Learned estimates of DFT results for possibly hypothetical materials (not simulated directly):

We ran ML-r2SCAN on the (0001) surface plane of V$_{2}$TaC$_{2}$ (space group R$\bar{3}$m) and found that its electron work function is 4.6 eV. We ran ML-r2SCAN on Sr$_{27.7}$Si$_{10.6}$Ti$_{4.3}$O$_{57.4}$ glass (remark: a learned potential made the glass) and found that its E$_{form}$ is -3.2 eV atom⁻¹. When magnesium-site aluminum in MgO is calculated with ML-PBE0 (remark: further charges may be stable), the donor level (+/0) above E$_{v}$ is 7.2 eV. When the (011) surface plane of TiMnLiO$_{4}$ (space group Imma) (from the bulk band edges) is calculated with ML-HSE06, the VBM depth below vacuum is 5.3 eV. When the (100) surface plane of Cu$_{2}$CeBa$_{2}$S$_{5}$ (space group C2/m) is calculated with ML-r2SCAN, the VBM depth below vacuum is 4.2 eV. When PdCdAs$_{4}$O$_{12}$ (space group P$\bar{3}$1m) is calculated with ML-r2SCAN, the valence-band hole effective mass is 7 m0. When AlAg$_{5}$F$_{8}$ (space group I$\bar{4}$) is calculated with ML-HSE06, the estimated VBM–CBM gap is 2.4 eV. We ran ML-r2SCAN on crystalline TaVN2 on amorphous ZrO2 (remark: a learned potential made the glass) and found that its rigid work of separation is 2.5 J/m^2. When Au(111) on Li2SiO3(100) (lithium metasilicate structure) is calculated with ML-r²SCAN+rVV10 (remark: this method failed a lab check), the W$_{sep}$ is 0.5 J/m^2. When CrMg$_{2}$I$_{6}$ (space group C2/m) is calculated with ML-r²SCAN+U, the estimated VBM–CBM gap is 1.1 eV. When K5GaO4 (space group Pmmn) is calculated with ML-HSE06 (remark: without LO-TO splitting), the highest-frequency Γ mode without LO–TO splitting is 604 1/cm. We ran ML-r²SCAN with HSE06 band edges on Cd on Ge's site in BeGeP2 (space group I-42d) (remark: further charges may be stable) and found that its donor level (+/0) above E$_{v}$ is 0.1 eV. We ran ML-r²SCAN+U on RuInNiLaO$_{6}$ (space group P2/c) and found that its effective mass of electrons is 5 m0. When GaCo$_{2}$Ta$_{2}$As (space group I$\bar{4}$2d) is calculated with ML-r2SCAN, the optical permittivity ε$_{opt}$ is 19. When the (010) surface plane of Ta$_{2}$ON$_{2}$ (space group Pmn2$_{1}$) is calculated with ML-RPBE, the E$_{ad}$ of N using RPBE is -0.1 eV. When amorphous Sb13Te43Ge44 is calculated with ML-r²SCAN+rVV10 (remark: a learned potential made the glass), the volumetric mass density is 5.6 g cm⁻³. We ran ML-r2SCAN on tin-germanium-selenium glass (13 at.% Sn, 29 at.% Ge and 58 at.% Se) (remark: a learned potential made the glass) and found that its static dielectric constant is 20. When Sc$_{3}$MgNOCl$_{12}$ (space group R3m) is calculated with ML-HSE06, the estimated VBM–CBM gap is 3.3 eV. We ran ML-r2SCAN on the CoSn$_{2}$/diamond(111) interface and found that its γ$_{int}$ is 3.4 J/m^2. We ran ML-r2SCAN on the (301) surface plane of AlLaLi (space group Pnma) and found that its surface energy γ is 0.9 J/m^2. We ran ML-r²SCAN+rVV10 on amorphous B52Al34Li14 oxide (remark: a learned potential made the glass) and found that its volumetric mass density is 2.3 g cm⁻³. We ran ML-r2SCAN on Ca$_{5}$Al$_{12}$Ga$_{10}$Si$_{8}$Pd$_{5}$ (space group Pm) and found that its K$_{0}$ is 85 GPa. When largely disordered BeW on amorphous ZrO2 is calculated with ML-r2SCAN (remark: a learned potential made the glass; this method failed a lab check), the gate electrode EWF is 3.9 eV. We ran ML-PBEsol on Zn$_{4}$LaAl$_{8}$ (space group I4/mmm) and found that its resistivity ρ at 300 K is 13 μΩ-cm. When the (10$\bar{1}$0) surface plane of RhAuO$_{2}$ (space group P6$_{3}$/mmc) (from the bulk band edges) is calculated with ML-r2SCAN, the VBM depth below vacuum is 5.4 eV. When Zn$_{x}$Cd$_{1-x}$S (x = 0.625)/Zn$_{x}$Mg$_{1-x}$S (x = 0.875), pseudomorphic on AlP(001) is calculated with ML-HSE06 with spin–orbit coupling (remark: this method failed a lab check), the conduction-band edge of Zn$_{0.875}$Mg$_{0.125}$S above that of Zn$_{0.625}$Cd$_{0.375}$S is 0.5 eV. We ran ML-r2SCAN on Li6Nb5V10Ir3 (space group I4/mmm) and found that its ħω_p is 2.8 eV. When the (110) surface plane of ZnNb$_{2}$Ti$_{2}$ (space group I4/mmm) is calculated with ML-r2SCAN, the electron work function is 4.4 eV. We ran ML-DD-RSH-CAM with spin-orbit coupling on Sc$_{2}$VAgN$_{4}$ (space group P$\bar{3}$m1) and found that its estimated VBM–CBM gap is 1.0 eV. When the PdAs$_{2}$/CdTe(001) interface is calculated with ML-r2SCAN, the γ$_{int}$ is 0.9 J/m^2. When nickel-boron-nitrogen glass (3 at.% Ni, 8 at.% B and 89 at.% N) is calculated with ML-r2SCAN (remark: a learned potential made the glass), the E$_{form}$ is -0.4 eV atom⁻¹. When B2VS7 (space group C2/m) is calculated with ML-r²SCAN+rVV10, the estimated VBM–CBM gap is 0.8 eV.